{"formula": "intermetallic LaRu2Pd9", "sg": "P6/mmm, no. 191", "case": "Pd hopping between interstitial positions, path: the easiest", "xc": "ML-r2SCAN on a learned potential's paths", "migration energy barrier [eV]": 0.57}
{"formula": "LiY4N4 (lithium yttrium nitride)", "sg": "I4/mmm, no. 139", "case": "N vacancy (V_N) diffusion, path: the easiest", "xc": "ML-r2SCAN on a learned potential's paths", "migration energy barrier [eV]": 2.71}
{"formula": "Sc3Ge (scandium germanide)", "sg": "P42/n, no. 86", "case": "Sc hopping between interstitial positions, path: the easiest", "xc": "ML-r2SCAN on a learned potential's paths", "migration energy barrier [eV]": 0.40}
{"formula": "K2O2", "sg": "P63/mmc", "case": "K migration by the interstitial mechanism, charge: 1, path: the easiest", "xc": "ML-HSE06 on a learned potential's paths", "migration energy barrier [eV]": 0.15}
{"formula": "Ra3In2O6", "sg": "I4/mmm", "case": "Ra migration by the interstitial mechanism, charge: 2, path: the easiest", "xc": "ML-r2SCAN on a learned potential's paths", "migration energy barrier [eV]": 0.65}
{"formula": "NbSi2 (niobium silicide)", "sg": "Cmcm, no. 63", "case": "Si hopping between interstitial positions, path: the easiest", "xc": "ML-r2SCAN on a learned potential's paths", "migration energy barrier [eV]": 0.69}
{"formula": "ZnSiO3", "sg": "R-3, no. 148", "case": "Zn vacancy (V_Zn) diffusion, ion charge: 2, path: the easiest", "xc": "ML-HSE06 on a learned potential's paths", "migration energy barrier [eV]": 0.49}
{"formula": "Rb2HfSeS2", "sg": "Cmcm, no. 63", "case": "Hf hopping between interstitial positions, ion charge: 1, path: the easiest", "xc": "ML-HSE06 on a learned potential's paths", "migration energy barrier [eV]": 1.04}
{"formula": "Mg2Ca2Bi2O (magnesium calcium bismuth oxide)", "sg": "I4/mmm, no. 139", "case": "Mg vacancy (V_Mg) diffusion, ion charge: 2, path: the easiest", "xc": "ML-r2SCAN+rVV10 on a learned potential's paths", "migration energy barrier [eV]": 0.91}
{"formula": "AgZnAlO3", "sg": "C2/m", "case": "Ag migration by the vacancy mechanism, charge: 2, path: the easiest", "xc": "ML-r2SCAN on a learned potential's paths", "migration energy barrier [eV]": 0.49}
{"formula": "Ba2Po6O13", "sg": "C2/m, no. 12", "case": "Ba vacancy (V_Ba) diffusion, ion charge: 2, path: the easiest", "xc": "ML-HSE06 on a learned potential's paths", "migration energy barrier [eV]": 1.97}
{"formula": "AgInAsO5", "sg": "C2/m, no. 12", "case": "Ag vacancy (V_Ag) diffusion, ion charge: 2, path: the easiest", "xc": "ML-r2SCAN+rVV10 on a learned potential's paths", "migration energy barrier [eV]": 1.40}